All results below come from a machine-learned surrogate that estimates what the named method would give; none is a calculation or measurement. Some random noise has been added.

According to estimated HSE06, the pairwise binding energy for a complex of the Nb_i defect and W at a site normally held by Sn at nearest-neighbour separation in rutile SnO2 (remark: all defects neutral) equals 0.98 eV.
Result for the nearest-neighbour configuration of the P monovacancy and the Hf_In substitutional defect in zinc-blende InP (remark: all defects neutral), estimated HSE06 level, pairwise binding energy: 0.8 eV.
The binding energy for Sr at a site normally held by In and the Mg_Ga substitutional defect in adjacent positions in the In0.5Ga0.5As, with In and Ga in alternate (001) planes (the real alloy is mostly random) lattice (remark: all defects neutral), according to estimated HSE06, is 0.71 eV.
Evaluating the binding energy (neutral pair relative to its separate neutral parts, positive if bound) for ZrSiO4 with a vacancy left by a missing O atom sitting right next to a single Mn atom replacing Si with estimated HSE06 gives 3.32 eV.
The pair binding energy for the 1NN complex of Ca on the W sublattice with the Si_Se substitutional defect in monolayer WSe2 (remark: all defects neutral), according to estimated HSE06, is about 0.6 eV.
If you need the neutral-pair binding energy for a defect pair in Y2O3 with Cd occupying one Y site next to the Y vacancy, estimated HSE06 gives about -1.33 eV.
In the case of a single H atom replacing Sb in the first coordination shell of a single W atom replacing Ga in GaSb (F-43m), the neutral-pair binding energy from estimated HSE06 is 1.7 eV.
The estimated HSE06 value of the neutral-pair binding energy (positive when the pair is more stable than its separate neutral parts) for a single Ti interstitial with an interstitial Pd atom as its nearest neighbour in BeO (P63mc) is about 1.34 eV.
Q: What is the estimated HSE06 pairing energy (isolated neutral defects minus neutral pair, positive if bound) for one B atom in an interstitial position and W at an interstitial site side by side in C (Fd-3m)? A: 3.70 eV.
For the Li-on-Ga substitution paired with S occupying one As site at nearest-neighbour distance in zinc-blende GaAs, the neutral-pair binding energy at the estimated HSE06 level of theory is 2.3 eV.
Using estimated HSE06, we find that the pair binding energy (energy of the isolated neutral defects minus that of the neutral pair) for the P-on-S substitution as a nearest neighbour of the Nb_W substitutional defect in monolayer WS2 is 0.68 eV.
The estimated HSE06 pairwise binding energy for the nearest-neighbour configuration of a single Be atom replacing Zn and one Ti atom in an interstitial position in ZnTe (remark: all defects neutral) is 1.0 eV.
The table lists the estimated HSE06 neutral binding energy (referenced to the two isolated neutral defects, positive if pairing is favoured) for zinc-blende ZnS containing the Pt interstitial and interstitial Al as nearest neighbours as about 2.0 eV.
